# A fitted model's guesses for known or invented materials (not simulated directly)

[ML-HSE06] Li3GdP2(01-12) in P-3m1, from the bulk band edges: ionization potential (IP) = 4.00 eV
[ML-r²SCAN] Tl3TaS4 in I-43m, neutral S vacancy, S-rich regime: defect formation energy = 3.40 eV
[ML-r²SCAN] manganese gallium sulfide (MnGa2S4) in I-42m, temperature: 300 K: κ_lat without phonon-isotope scattering = 15.5 W/(m·K)
[ML-HSE06 + spin-orbit coupling] Zn0.3125Cd0.6875Te/In0.625Al0.375Sb heterojunction on In0.8125Al0.1875Sb(001) (remark: this method failed a lab check): CBM of the second layer relative to the first layer = -0.11 eV
[ML-r²SCAN] Sr17GdCoTi6Ge2O36 in I4mm: static dielectric constant κ = 44.7
[ML-r²SCAN] Pt2AgSn in P4/mmm, (115) surface: E_vac − EF = 4.74 eV
[ML-r2SCAN+rVV10 with HSE06 band edges] W(110) on top of LiNbO3(11−20): Schottky barrier to the conduction band = 0.92 eV
[ML-r²SCAN] LaRh2 on Si(100): specific interfacial energy = -0.88 J/m^2
[ML-r2SCAN+rVV10] Al3Sc(111) on La2SiO5(−101) (X1 oxyorthosilicate structure) (remark: this method failed a lab check): interfacial cleavage energy = 1.03 J/m^2
[ML-r2SCAN+rVV10] single-layer MoS2/Pd(111) interface: unrelaxed work of adhesion = 1.46 J/m^2
[ML-r²SCAN] TaPt3 on ZnS(001): specific interfacial energy = 1.53 J/m^2
[ML-r2SCAN+rVV10 with HSE06 band edges] tetragonal AlGaAs2(100) [zincblende (110)] on a tetragonal Cu2CdGeSe4(001) substrate: VBM of the film relative to the substrate = -0.32 eV
[ML-r2SCAN with HSE06 band edges] praseodymium indate perovskite, N substituting for O, growth conditions giving the lowest defect formation energy (remark: further charges may be stable): formation energy ΔEf with the Fermi level at the center of the bandgap = 2.80 eV
[ML-r2SCAN on a learned potential's paths] SrVN2 in P21/c, Sr migration by the vacancy mechanism, charge: 3, path: the easiest: barrier height for migration = 1.15 eV
[ML-r2SCAN+U+rVV10] Ba2Mg3V5F26 in P-1 (remark: without LO-TO splitting): highest-frequency Γ mode without LO–TO splitting = 647 cm^-1
[ML-r2SCAN with hybrid band edges] amorphous Ti0.6Nd0.4O1.31N0.33 on GaN (remark: a learned potential made the glass; this method failed a lab check; 4f levels left out): conduction-band offset ΔEc (barrier for electrons) = 0.76 eV